Estimates, from a fitted model

For each compound: ML-estimated shear modulus μ [GPa]; ML-estimated thermal conductivity [W/(cm K)]
KDyO₂ 55, 0.051
Sb₀.₈Ge₀.₂ 20.0, 0.076
SbNbCr₂O₈ 109, 0.051
Cd₂SnAs₄ 20.7, 0.0130
TeCo₂ 30.3, 0.088
Y3Cd4 31.3, 0.187
Hf₂AlC₀.₆₂P₀.₃₈ 101, 0.221
Fe₆C₅ 104, 0.138
Ge₃Rh₅ 70, 0.070
Rb3H8B3O10 13.7, 0.0120
Mg₀.₃₂Al₀.₄₈Co₆.₃₂W₀.₈₈ 88, 0.138
CdZn₂ 31.5, 0.95
Hf2Zn7 (C2/m) 55, 0.300
Ba0.92Co4Sn6.36Sb5.64 51, 0.0317
TiCoFe 72, 0.149
Tm₈P 30.2, 0.0312
Co₀.₁₁₉₂Fe₂.₈₆₀₈O₄ 64, 0.076
Mg2Si0.79Sn0.18Ge0.02Sb0.01 44.2, 0.0371
CuCON 7.8, 0.0216
AgSrPS₄ 18.4, 0.0083
KNiI₃ 7.3, 0.0076
Y2MgSn2 42.9, 0.130
Ta₂Lu₃ 36.7, 0.129
HoCoBi₅ 20.1, 0.085